Read every value below as a machine-learned estimate of what the stated method would give, not as a calculation or measurement. Some random noise has been added.

For a system consisting of a single Ga atom replacing Ge adjacent to S at an interstitial site in germanium, the ML-estimated HSE06 pair stabilization energy (energy saved by combining two neutral defects into a neutral complex) is 0.36 eV.
The binding energy (neutral pair relative to its separate neutral parts, positive if bound) for a complex of the Ti-on-Al substitution and a vacancy on the Al sublattice at nearest-neighbour separation in LaAlO3 (R-3c), according to ML-estimated HSE06, is about 3.9 eV.
Here the neutral-state binding energy for the P-on-O substitution and an extra Mn atom between lattice sites in adjacent positions in the HfSiO4 lattice is given by ML-estimated HSE06 as 4.7 eV.
Using ML-estimated r2SCAN, we find that the segregation energy (dopant energy at the best interface site minus that inside the semiconductor) for the NbNi3/Si(111) interface with the Al interstitial (remark: an idealized interface) is -2.5 eV.
